A fitted model's guesses for possibly hypothetical materials (not calculations):

crystal, symmetry, method, mean longitudinal polar phonon [meV]
Al2Bi2As2O11, Pbcn, ML-r2SCAN, 54.7
SrS2 (strontium disulfide), No. 140, ML-r2SCAN+rVV10 and r2SCAN, 29.1
C14H20O8, No. 160, ML-r2SCAN, 51.6
Li4Ca2MgSi2N6, C2/m, ML-r2SCAN, 68.2
CuH10C10P2O2I, C2, ML-r2SCAN+rVV10 and r2SCAN, 34.8
Ca3LaRhO6, No. 167, ML-r2SCAN, 52.3
LiSbO3 (lithium metaantimonate), No. 148, ML-r2SCAN, 72.6
AlNbO4 (aluminum orthoniobate), No. 13, ML-r2SCAN, 89.4
Ba2Sr2Hg3As4P2, Cmc21, ML-r2SCAN+rVV10 and r2SCAN, 18.9
Li3NbO4 (trilithium niobate), No. 15, ML-r2SCAN, 81.5
ZrCGaAsS3, No. 1, ML-r2SCAN+rVV10 and r2SCAN, 33.6
AgLiIn2Te4, No. 82, ML-r2SCAN+rVV10 and r2SCAN, 21.7
TlAl3O6, No. 15, ML-r2SCAN, 64.0
Ag2Al2TeS3, C2, ML-r2SCAN, 36.6
Sr3GeS, Pnma, ML-r2SCAN+rVV10 and r2SCAN, 20.7
Ca2BiSbO6, No. 14, ML-r2SCAN, 58.1
Li4WO5, No. 2, ML-r2SCAN, 79.5
Ba2YScS5, Cmc21, ML-r2SCAN+rVV10 and r2SCAN, 33.8
SrSc2Te4, No. 62, ML-r2SCAN+rVV10 and r2SCAN, 25.3
Ag4Ir3RhSe2S2O4, No. 11, ML-r2SCAN, 22.6
Ba2Sb6O11, No. 1, ML-r2SCAN, 38.9
Ce3Hf3Cr2N12, No. 2, ML-r2SCAN, 62.8
CaAlSnH, P3m1, ML-r2SCAN, 39.3
In3Hg3Te2S4, No. 2, ML-r2SCAN, 17.8